Estimated by a model fitted to DFT

formula; functional; remark; work of separation [J/m²]
rhombohedral RbHoSe2 (10-14) covered by cubic SrPd2 (111); surrogate r²SCAN+rVV10; this method failed a lab check: work of separation; 0.99
C15 ScNi2 (110) covered by cubic RhSi (110); surrogate r²SCAN+rVV10; -; 4.63
Pm-3m TiRe(111) on P63/mmc WS2(0001); surrogate r²SCAN+rVV10; this method failed a lab check: work of separation; 1.55
cubic BaS (100) covered by hexagonal Ti2InN (0001); surrogate r²SCAN+rVV10; this method failed a lab check: work of separation; 1.3
Fm-3m Au(100) on I-42d SiO2(101); surrogate r²SCAN+rVV10; this method failed a lab check: work of separation; 1.73
cubic GeTe (111) covered by hexagonal CdSe (0001)B; surrogate r²SCAN+rVV10; -; 0.86
Cr(110) on WSi-ended W5Si3(110) (W5Si3 structure); surrogate r²SCAN+rVV10; this method has passed no lab check, and failed one on pairs that react; 4.61
orthorhombic YSi (010) covered by orthorhombic Pt3Ge2 (100); surrogate r²SCAN+rVV10; -; 3.52
hexagonal InGaO3 (11-20) covered by cubic FeCo (110); surrogate r²SCAN+rVV10; this method failed a lab check: work of separation; 2.04
cubic Cu3Au (110) covered by hexagonal NdGa2 (0001); surrogate r²SCAN+rVV10; -; 2.94
C15 YNi2 (110) covered by rutile RuO2 (100); surrogate r²SCAN+rVV10; -; 4.16
hexagonal Hf (0001) covered by cubic Ni3Ge (111); surrogate r²SCAN+rVV10; -; 4.53
P-6m2 NbN(10-10) on Pm-3m TmIn3(100); surrogate r²SCAN+rVV10; -; 2.01
R-3 MgTiO3(0001) on P-6m2 GaSe(0001); surrogate r²SCAN+rVV10; -; 0.36
hexagonal Tm (10-10) covered by tetragonal Nb21S8 (110); surrogate r²SCAN+rVV10; -; 3.18
P6/mmm ThIr5(11-21) on C2/m Nb2Se(100); surrogate r²SCAN+rVV10; -; 3.32
cubic GaAs (110) covered by fcc Ac (111); surrogate r²SCAN+rVV10; this method failed a lab check: work of separation; 1.74
Ag (001)–Ti2N (110) (anti-rutile structure) interface; surrogate r²SCAN+rVV10; this method has passed no lab check, and failed one on pairs that react; 2.55
orthorhombic BaAg2 (011) covered by WC-type MoP (10-11); surrogate r²SCAN+rVV10; -; 1.73
cubic AgBr (110) covered by hexagonal VB2 (10-12); surrogate r²SCAN+rVV10; this method failed a lab check: work of separation; 1.85
tetragonal SnF4 (001) covered by cubic LaCd (100); surrogate r²SCAN+rVV10; this method failed a lab check: work of separation; 4.83
orthorhombic LaInO3 (001) covered by tetragonal AgAlS2 (101); surrogate r²SCAN+rVV10; -; 1.72
rhombohedral LaAlO3 (01-12) covered by orthorhombic ZrPtGe (100); surrogate r²SCAN+rVV10; this method failed a lab check: work of separation; 2.08
orthorhombic CaNb2O4 (010) covered by cubic PrB6 (111); surrogate r²SCAN+rVV10; this method failed a lab check: work of separation; 1.35
hexagonal ScB2 (10-11) covered by monoclinic NbAs2 (001); surrogate r²SCAN+rVV10; -; 3.05
Cmcm LaRh(010) on R-3m Ba2NF(0001); surrogate r²SCAN+rVV10; this method failed a lab check: work of separation; 0.8
P63/mmc Co(0001) on I4/mmm Gd2BiO2(103); surrogate r²SCAN+rVV10; -; 2.11
hexagonal SrAgP (0001) covered by hexagonal Ta5N6 (0001); surrogate r²SCAN+rVV10; this method failed a lab check: work of separation; 2.37
orthorhombic Sb2S3 (100) covered by trigonal CaMg2Sb2 (0001); surrogate r²SCAN+rVV10; -; 0.5
cubic Nb3Pt (110) covered by tetragonal CrO2 (100); surrogate r²SCAN+rVV10; -; 4.44
cubic Rb2S (111) covered by hexagonal TiB2 (0001); surrogate r²SCAN+rVV10; this method failed a lab check: work of separation; 0.54
Fm-3m Ir(111) on F-43m BeSe(111)A; surrogate r²SCAN+rVV10; this method failed a lab check: work of separation; 1.96